Approximate values: calculated results with some random noise added.

Q: What is the approximate r²SCAN+rVV10 with HSE06 band edges hole barrier from the lower sheet into the upper for a bilayer with GeI2 on top of GaS (remark: this method failed a lab check: barrier for holes)? A: -0.12 eV.
The electron barrier from the lower sheet into the upper for a bilayer with MoSi2N4 on top of PtTe2, according to approximate r²SCAN+rVV10 with HSE06 band edges, is 0.6 eV.
Approximate PBE0 transition level above valence band (0/-1) for V_O-F_O in polar orthorhombic HfO2 (Pca21, No. 29): 6.2 eV.
Within approximate LDA (VASP, on a learned potential's structure, mesh ang: 32), the segregation energy per defect for a Σ19(116) grain boundary in Cu with its roomy atom taken out comes to about 0.36 eV.
For the Ir host with B solute at T = 650 K, we find the approximate r2SCAN segregation energy at the deepest site to be about -1.72 eV.
Within the approximate r²SCAN+rVV10 with HSE06 band edges approximation, the valence offset (film less substrate) for R3m MoS2(0001) on Fd-3m C(111) takes the value 1.32 eV.
Approximate r²SCAN+rVV10 with HSE06 band edges conduction offset (film less substrate) for F-43m CdS(111)A on R-3m Sb2Te3(0001): about 1.07 eV.
In the approximate HSE06 description of P_Te-Cl_Te in zinc-blende CdTe (F-43m, No. 216), the binding energy (positive if they attract) (between neutral defects) is about 2.07 eV.
System: sample 3 of Si0.5Ge0.5 contacted by amorphous Ni0.50(Si,Ge)0.50 with the Si atom at site 1 of plane 3 (adjacent to 1 Ge and 3 Si) replaced by In; functional: approximate r²SCAN (VASP, relaxed, spin orbit: False); segregation energy from the bulk: about -0.4 eV.
If approximate r2SCAN is used for tin occupying germanium or silicon sites at the interface of silicon grown on (001)-oriented Si0.75Ge0.25 (impurity sheet density 0.41×10¹⁴ cm⁻²) (remark: the alloy is an ordered stand-in), the resulting segregation energy (from the interior of Si0.75Ge0.25) is 0.00 eV.
Note that the approximate HSE06+SOC segregation energy from the bulk for sample 3 of Si0.5Ge0.5 contacted by amorphous Ti0.62(Si,Ge)0.38 with the Si atom at site 1 of plane 5 (adjacent to 1 Ge and 3 Si) replaced by P is -0.80 eV.
Our approximate HSE06 estimate of the transition level below conduction band (+1/0) for O_N-B_N in h-BN (P63/mmc, No. 194) is about 2.99 eV.
With the approximate r²SCAN+rVV10 with HSE06 band edges functional, the electron barrier from the lower sheet into the upper for a bilayer with Mo0.25W0.75S2 on top of ZrSeS works out to 0.9 eV.
Estimated vacancy formation energy for vacancy-assisted diffusion of substitutional Ti on Ru sites in Ru (P63/mmc, No. 194, hcp) (approximate r2SCAN): 2.7 eV.
In this work, the transition level above valence band (+2/+1) for S_O-C_Si in alpha-quartz SiO2 (remark: C_Si–S_O can rearrange into a lower defect; the host may rearrange around C_Si–S_O(+2)) at the approximate PBE0 level is 1.48 eV.
